Crystal & Symmetry & Method & Estimated electronic band gap [eV] \\
\hline
Fr$_{2}$TlInI$_{6}$ & Fm$\bar{3}$m & ML-r2SCAN+rVV10 & 1.1 \\
La$_{9}$Yb$_{3}$Te$_{8}$As$_{4}$ & P$\bar{3}$1c & ML-r2SCAN+rVV10 & 0.0 \\
Th$_{12}$Ti$_{3}$Nb$_{3}$Co$_{6}$Sb$_{8}$H$_{6}$ & Cm & ML-DFT-PBEsol & 0.0 \\
C$_{28}$H$_{24}$V$_{2}$O$_{4}$S$_{4}$ & P$\bar{1}$ & ML-r2SCAN+rVV10 & 1.6 \\
BaTl$_{2}$In$_{8}$Ni$_{2}$Se$_{18}$ & P$\bar{4}$2m & ML-r2SCAN+rVV10 & 0.4 \\
HfPtTiO$_{6}$ & P$\bar{6}$ & ML-r2SCAN+rVV10 & 1.8 \\
W$_{13}$Mo$_{2}$ & P$\bar{1}$ & ML-DFT-r2SCAN & 0.0 \\
Na$_{2}$GeIr$_{2}$Se$_{6}$ & C2 & ML-DFT-r2SCAN & 1.4 \\
RbNp4Cl7 & Immm & ML-r2SCAN+rVV10 & 0.0 \\
CrBi$_{4}$Sb$_{3}$Ir$_{4}$ & P$\bar{1}$ & ML-DFT-r2SCAN & 0.0 \\
Hg$_{3}$GeH$_{2}$O$_{2}$F$_{8}$ & Cc & ML-r2SCAN+rVV10 & 2.0 \\
Sc$_{2}$NiP$_{2}$ & P6$_{3}$/mmc & ML-DFT-r2SCAN & 0.0 \\
Zn$_{3}$Cd$_{2}$Ga & P$\bar{6}$m2 & ML-DFT-r2SCAN & 0.0 \\
Y2Zr3C2N3 & P2/m & ML-DFT-r2SCAN & 0.0 \\
HfAlC & P4/nmm & ML-DFT-r2SCAN & 0.0 \\
Cs$_{8}$Zn$_{2}$Ag$_{5}$F$_{22}$ & P2/m & ML-DFT-r2SCAN & 0.0 \\